These calculated values have been blurred a little, so none is exact.

For interstitial O at the Ge/Si(111) interface (1.95×10¹⁴ per cm²), approximate hybrid DFT (HSE06) gives the segregation energy from bulk Si as about 0.00 eV.
Our approximate DFT (r2SCAN) estimate of the energy to transfer the dopant from the Al0.5Ga0.5As interior to the interface for Be replacing Al or Ga at the interface of Al0.5Ga0.5As grown on GaAs(001) (0.78×10¹⁴ per cm²) is about -0.12 eV.
As for the Li interstitial at the interface between Si0.75Ge0.25 and the Si(001) substrate (0.84×10¹⁴ per cm²) (remark: the alloy is an ordered stand-in), the segregation energy from bulk Si with approximate DFT (r2SCAN) comes out at about -0.12 eV.
For Al in place of Ga or In at the interface of In0.5Ga0.5As on InP(001) (1.43×10¹⁴ per cm²), approximate DFT (r2SCAN) gives the energy to transfer the dopant from the InP interior to the interface as -0.05 eV.
[approximate DFT (r2SCAN)] The energy to transfer the dopant from the Si0.5Ge0.5 interior to the interface for Al_Ge or Al_Si at the Si0.5Ge0.5/Si(111) interface (1.95×10¹⁴ per cm²) (remark: the alloy is an ordered stand-in) is 0.1 eV.
In approximate DFT (r2SCAN), the energy to transfer the dopant from the Si0.5Ge0.5 interior to the interface associated with As_Ge or As_Si at the Si0.5Ge0.5/Si(001) interface (1.69×10¹⁴ per cm²) (remark: the alloy is an ordered stand-in) is 0.0 eV.
This section concerns B in place of Ga or In at the interface of In0.5Ga0.5P on GaAs(001) (1.56×10¹⁴ per cm²), whose energy to transfer the dopant from the GaAs interior to the interface in approximate hybrid DFT (HSE06) is 0.0 eV.
Checked the approximate DFT (r2SCAN) segregation energy from bulk Si for Cl as an interstitial at the interface of Si0.75Ge0.25 on Si(110) (1.19×10¹⁴ per cm²) (remark: the alloy is an ordered stand-in) and got about -0.2 eV.
If approximate DFT (r2SCAN) is used for the In0.5Al0.5As/In0.5Ga0.5As(001) heterojunction with an interfacial Cl interstitial (1.44×10¹⁴ per cm²), the resulting energy to transfer the dopant from the In0.5Ga0.5As interior to the interface is -0.2 eV.
We report the approximate hybrid DFT (HSE06) energy to transfer the dopant from the Si0.5Ge0.5 interior to the interface for the Br interstitial at the interface between Si0.5Ge0.5 and the Ge(001) substrate (1.55×10¹⁴ per cm²) (remark: the alloy is an ordered stand-in) as about 0.0 eV.
If approximate DFT (r2SCAN) is used for N in place of Ge at the interface of GaAs on Ge(001) (0.78×10¹⁴ per cm²), the resulting segregation energy from bulk Ge is -0.49 eV.
